Approximate values from a learned model for possibly hypothetical materials.

When hexagonal In$_{3}$MnAl$_{3}$Si$_{2}$ [P$\bar{6}$2m] is calculated with ML-DFT (r2SCAN), the reflectivity at the bottom of the spectral dip is 65 %.
When monoclinic Sr$_{9}$Pa$_{2}$Ni$_{3}$B$_{4}$C$_{14}$ [C2/m] is calculated with ML-DFT (r2SCAN), the reflectivity at the bottom of the spectral dip is 27 %.
We ran ML-DFT (r2SCAN) on orthorhombic La$_{4}$GeIr [Cmmm] and found that its reflectivity at the bottom of the spectral dip is 43 %.
We ran ML-DFT (r2SCAN) on La2Ir3CuZn4 [P-4m2] and found that its reflectivity at the bottom of the spectral dip is 55 %.
When monoclinic USnSe$_{4}$ [C2/m] is calculated with ML-r2SCAN+rVV10, the reflectivity at the bottom of the spectral dip is 28 %.
We ran ML-DFT (r2SCAN) on tetragonal Mg$_{3}$Sn$_{5}$ [P4/mmm] and found that its reflectivity at the bottom of the spectral dip is 77 %.
When tetragonal SrCa$_{3}$In$_{4}$Si$_{8}$Ni$_{4}$ [I$\bar{4}$m2] is calculated with ML-DFT (r2SCAN), the reflectivity at the bottom of the spectral dip is 46 %.
When cubic scandium trialuminide (ScAl$_{3}$) [Pm$\bar{3}$m] is calculated with ML-DFT (r2SCAN), the reflectivity at the bottom of the spectral dip is 53 %.
When Ca3RhPd2In2Y [R3] is calculated with ML-DFT (r2SCAN), the reflectivity at the bottom of the spectral dip is 43 %.
We ran ML-DFT (r2SCAN) on tetragonal La$_{2}$GaAu$_{3}$Si$_{4}$ [P$\bar{4}$m2] and found that its reflectivity at the bottom of the spectral dip is 53 %.
We ran ML-DFT (r2SCAN) on tetragonal TiIr$_{3}$Rh$_{21}$W$_{7}$ [I4/mmm] and found that its reflectivity at the bottom of the spectral dip is 65 %.
When monoclinic TiMgTa$_{2}$ [Cm] is calculated with ML-DFT (r2SCAN), the reflectivity at the bottom of the spectral dip is 49 %.